At the ML-r²SCAN level, Ti3Mn2AlPt2 (No. 63) shows an imaginary part of the relative permittivity at 633 nm of 27.6.
According to ML-r²SCAN, PrFe9Co5B11 (No. 70) has an imaginary part of the relative permittivity at 633 nm of 22.2.
According to ML-r²SCAN, ScTaAg (No. 129) has an imaginary part of the relative permittivity at 633 nm of 20.2.
According to ML-r²SCAN, Ca3Ga4Sn4MoRh4 (R-3m) has an imaginary part of the relative permittivity at 633 nm of 17.0.
At the ML-r²SCAN level, MnPd2Zr (No. 139) shows an imaginary part of the relative permittivity at 633 nm of 20.5.
According to ML-r²SCAN, neodymium (Nd) (No. 225) has an imaginary part of the relative permittivity at 633 nm of 18.9.
At the ML-r²SCAN level, Hf5Rh2Ti4 (No. 55) shows an imaginary part of the relative permittivity at 633 nm of 23.8.
According to ML-r²SCAN, La2MgSn (No. 123) has an imaginary part of the relative permittivity at 633 nm of 19.0.
According to ML-r²SCAN, Pd6ZnAl (Cmmm) has an imaginary part of the relative permittivity at 633 nm of 20.9.
At the ML-r²SCAN level, Fe3Te (P63/mmc) shows an imaginary part of the relative permittivity at 633 nm of 20.7.
At the ML-r²SCAN level, Pd3Ag4 (No. 166) shows an imaginary part of the relative permittivity at 633 nm of 13.6.
At the ML-r²SCAN level, Ta2Pd6Pt (No. 12) shows an imaginary part of the relative permittivity at 633 nm of 27.3.
At the ML-r²SCAN level, Ta2MnCo (No. 123) shows an imaginary part of the relative permittivity at 633 nm of 24.4.
At the ML-r²SCAN level, Ni6Rh2C (No. 123) shows an imaginary part of the relative permittivity at 633 nm of 22.8.
At the ML-r²SCAN level, MnFe14Co (No. 160) shows an imaginary part of the relative permittivity at 633 nm of 18.0.
At the ML-r²SCAN level, Pd2Ru5Sb (No. 55) shows an imaginary part of the relative permittivity at 633 nm of 36.4.
At the ML-r²SCAN level, CaLa3N4 (No. 139) shows an imaginary part of the relative permittivity at 633 nm of 3.3.
According to ML-r²SCAN, VSnS2 (No. 166) has an imaginary part of the relative permittivity at 633 nm of 10.7.
At the ML-r²SCAN level, Sc2GaN (Pmn21) shows an imaginary part of the relative permittivity at 633 nm of 14.0.
At the ML-r²SCAN level, BaAg6Se4 (No. 139) shows an imaginary part of the relative permittivity at 633 nm of 5.0.
According to ML-r²SCAN, TiCoZnAl (No. 216) has an imaginary part of the relative permittivity at 633 nm of 21.7.
At the ML-r²SCAN level, Na3Au4Te4 (No. 55) shows an imaginary part of the relative permittivity at 633 nm of 4.7.
At the ML-r²SCAN level, Ba2Co3AlSn4 (No. 115) shows an imaginary part of the relative permittivity at 633 nm of 15.8.
At the ML-r²SCAN level, Cr4CoSb (No. 12) shows an imaginary part of the relative permittivity at 633 nm of 25.3.
At the ML-r²SCAN level, ZrHg2Si2 (No. 139) shows an imaginary part of the relative permittivity at 633 nm of 25.4.
According to ML-r²SCAN, LiCeCu2As2 (No. 164) has an imaginary part of the relative permittivity at 633 nm of 17.6.
At the ML-r²SCAN level, La3RhZn (No. 69) shows an imaginary part of the relative permittivity at 633 nm of 20.4.
According to ML-r²SCAN, SrCoGaCu5 (No. 44) has an imaginary part of the relative permittivity at 633 nm of 16.9.
According to ML-r²SCAN, Ga3SiMoSe (No. 225) has an imaginary part of the relative permittivity at 633 nm of 11.5.
At the ML-r²SCAN level, SrRhO3 (No. 63) shows an imaginary part of the relative permittivity at 633 nm of 2.7.
According to ML-r²SCAN, Y2MgAgPd2 (No. 187) has an imaginary part of the relative permittivity at 633 nm of 10.9.
At the ML-r²SCAN level, Cu4MgB (No. 148) shows an imaginary part of the relative permittivity at 633 nm of 14.3.